Surrogate-model predictions

wurtzite GaN, C replacing a N atom next to F on the N site by ML-estimated HSE06 -> E_B (neutral) 2.5 eV
baddeleyite-type HfO2, Cr atom at an interstitial site beside Si at a Hf site by estimated HSE06 -> binding energy associated with Si_Hf(-1) + Cr_i(-1) → Si_Hf–Cr_i(-2) 1.48 eV
germanium, nearest-neighbor pair of interstitial F and a Ti atom occupying a Ge site by surrogate HSE06 -> binding energy of the pair in charge state -1 0.5 eV
rutile (TiO2), nearest-neighbour configuration of Sb substituting for Ti and a single Ta atom replacing Ti by estimated HSE06 -> reaction energy gain for Sb_Ti(0) + Ta_Ti(0) → Sb_Ti–Ta_Ti(0) 0 eV